Approximate values from a learned model for known or invented materials

Compound  Space group  Theory  Result
cubic Bi2MoN4  Fd-3m  ML-HSE06 with spin-orbit coupling where it matters, averaged at 300 K, over all directions  average effective mass of holes with the HSE06 hybrid functional 0.59 m0
monoclinic Li2Cu4S3  C2/m  ML-r2SCAN  effective hole mass 0.52 m0
monoclinic CoIrSb6  C2/m  ML-r2SCAN  effective hole mass 0.170 m0
triclinic K3SiO(GeO3)(O2)2  P1  ML-r2SCAN  effective hole mass 24.2 m0
monoclinic Sr2LaLiTe4  P2/m  ML-r2SCAN+rVV10  effective hole mass 0.84 m0
rhombohedral Ga7Se10  R32  ML-r2SCAN  effective hole mass 5.4 m0
ZrMoSe4  P-6m2  ML-r2SCAN+rVV10  effective hole mass 0.97 m0
monoclinic KNa4Br5  C2/m  ML-r2SCAN+rVV10  effective hole mass 2.59 m0